Estimated by a model fitted to DFT

estimated DFT-HSE06 run on α-quartz GeO2, complex of a substitutional lutetium impurity at the germanium site and the vanadium interstitial finished: E_b (Fermi level at the host's own trapped hole's level, energy cost of separating the pair) = -0.25 eV
ML-estimated HSE06 run on wurtzite GaN, Cl-on-N substitution and the Al_Ga substitutional defect side by side finished: charge-neutral pair binding energy = 0.15 eV
estimated HSE06 run on rutile TiO2, first-neighbour pair formed by the Be_i defect and the C interstitial finished: binding energy (positive if they attract) (Be_i(+2) + C_i(0) → Be_i–C_i(+2)) = 0.61 eV
estimated HSE06 run on 2H-WS2 (P63/mmc), Zr on the W sublattice and the Zr-on-W substitution side by side finished: stabilization energy of the pair in Zr_W(-1) + Zr_W(0) → Zr_W–Zr_W(-1) = 0.34 eV
ML-predicted HSE06 run on quartz (SiO2) (P3221), nearest-neighbor pair of interstitial fluorine and tellurium substituting for oxygen finished: binding energy (positive if they attract) (between neutral defects) = 2.44 eV
estimated HSE06 run on zinc-blende SiGe (F-43m), nearest-neighbour configuration of In substituting for Si and one Nb atom in place of a host Si atom, an ordered alloy finished: binding energy (positive if they attract) (In_Si(-1) + Nb_Si(0) → In_Si–Nb_Si(-1)) = 0.06 eV
surrogate HSE06 run on 4H-SiC (P63mc), extra Si atom between lattice sites adjacent to a vacancy left by a missing C atom finished: fixed-charge binding energy (q = 0) = 5.67 eV
ML-predicted HSE06 run on monoclinic ZrO2 (P21/c), F_O substitutional defect immediately neighbouring As on the O sublattice finished: neutral-state association energy = 3.18 eV
ML-HSE06 run on bixbyite In2O3, La on In's site next to interstitial O finished: binding energy for E_F pinned at the conduction band's bottom = 0.63 eV
ML-predicted HSE06 run on zinc-blende InP, interstitial Cr immediately neighbouring a single P interstitial finished: Fermi-level-dependent binding energy at mid-gap = 0.87 eV
surrogate HSE06 run on CuAu-type InGaAs2, Mg in place of one In atom next to N on the As site, an ordered alloy finished: complex binding energy, Mg_In(-1) + N_As(0) → Mg_In–N_As(-1) = 0.43 eV
surrogate HSE06 run on C-type Y₂O₃, Zr on the Y site paired with vanadium in an interstitial position finished: binding energy of the complex for Zr(Y)⁰ + vanadiumᵢ⁰ → (Zr(Y)-vanadiumᵢ)⁰ (energy cost of separating the pair) = 0.71 eV
ML-estimated HSE06 run on diamond (C), As on C's site next to interstitial Be finished: pair binding energy for a Fermi level at mid-gap = -0.59 eV
estimated HSE06 run on bulk hexagonal BN, N vacancy next to substitutional Mg on the B site finished: binding energy at E_F = mid-gap = 4.5 eV
ML-HSE06 run on tetragonal rutile SnO2, Cr_i interstitial beside a Ga_Sn substitution finished: equilibrium binding energy at the conduction band's bottom = 0.88 eV
ML-HSE06 run on molybdenite (MoS2) (P63/mmc), Se on S's site next to Zn on Mo's site finished: charge-neutral pair binding energy = 0.19 eV